Surrogate-model predictions (not calculations):

We ran ML-r2SCAN on tetragonal ScNi2Ge2Si (I4/mmm, #139) and found that its elastic constant (C13) is 101 GPa. When Ce6AgIn (I4/mmm) is calculated with ML-r2SCAN, the elastic constant (C13) is 29 GPa. We ran ML-r²SCAN+rVV10 on Sn2Bi2AsSe3 (I4/mmm) and found that its elastic constant (C13) is 25 GPa. We ran ML-r2SCAN on hexagonal lanthanum platinum germanide La2PtGe3 (P6/mmm, #191) and found that its elastic constant (C13) is 52 GPa. We ran ML-r2SCAN on triclinic barium silver arsenide BaAg2As2 (P-1, #2) and found that its elastic constant (C13) is 39 GPa. We ran ML-r2SCAN on orthorhombic ordered Sr0.5Ca0.5ZrO3 (Cmcm, #63) and found that its elastic constant (C13) is 101 GPa. We ran ML-r2SCAN on hexagonal yttrium fluoride YF6 (P63/mmc, #194) and found that its elastic constant (C13) is 26 GPa. We ran ML-r2SCAN on tetragonal CrMnRh4Ga2 intermetallic (P4/mmm, #123) and found that its elastic constant (C13) is 166 GPa.